A machine-learned model estimated all of the following values to approximate the stated functional; they are not calculations or measurements. Some random noise has been added.

Entry for Zr(0001) on Ti-ended aluminium diboride-type TiB2(0001) with P at a dose of 1.4e15 cm^-2 trapped beneath the film (remark: this method has passed no lab check, and failed one on pairs that react): ML-predicted r2SCAN+rVV10 relaxed separation energy per unit area = 4.1 J/m².
With the ML-predicted r2SCAN+rVV10 functional, the relaxed separation work (lower of the values for leaving the impurity on the film or on the substrate) for Zr-ended 211 MAX-type Zr2SnC(0001) covered first with an amount of N equivalent to 0.86 ML and then with Tl(0001) (remark: this method has passed no lab check, and failed one on pairs that react) works out to 0.9 J/m².
Result for Ir(111) on quartz-type GeO2(0001) with 3/4 ML of O trapped beneath the film (remark: this method failed a lab check: a work of adhesion's change between two substrates), ML-predicted r2SCAN+rVV10 level, interfacial work of separation: 0.2 J/m².
If you need the work of adhesion (energy per area to part the interface into relaxed surfaces, leaving the impurity where the energy is lower) for YF3(010) (β-YF3 structure) covered first with 1.8 atoms of F per square nanometre and then with Y(0001) (remark: this method failed a lab check: a work of adhesion's change between two substrates), ML-predicted r2SCAN+rVV10 gives about 0.9 J/m2.
ML-predicted r2SCAN predicts the interfacial work of separation (both surfaces relaxed, impurity retained by the one that binds it more strongly) for the Sb(0001)/rock salt-type NaCl(001) junction incorporating Ti at an areal density of 4.8 nm^-2 (remark: not checked against measurements) to be about 0.19 J/m².
For Mo(110) bonded to Ni2Si(100) (Co2Si structure) with S at an areal density of 7.7 nm^-2 in between (remark: not checked against measurements), the relaxed film-substrate work of separation expected from ML-predicted r2SCAN is 1.21 J/m².
Turning to an overlayer of Cu(001) on HfSiO4(101) (zircon structure) with a sheet density of 1.2e15 Cl atoms per cm² at the buried interface (remark: not checked against measurements), the ML-predicted r2SCAN relaxed adhesion energy (work per area to split the interface, minimized over which surface keeps the impurity) amounts to about 0.2 J/m².
In the ML-predicted r2SCAN description of a film of Pd(001) on MoC(10-10) (tungsten carbide structure) with Cl at an areal density of 13.6 nm^-2 at the interface (remark: not checked against measurements), the work of separation is 1.4 J/m2.
The ML-predicted r2SCAN+rVV10 result for the relaxed work of separation of Ag(111) on rock salt-type SrO(001) with Si at an areal density of 12.1 nm^-2 trapped beneath the film (remark: this method failed a lab check: a work of adhesion's change between two substrates) is 1.1 J/m2.
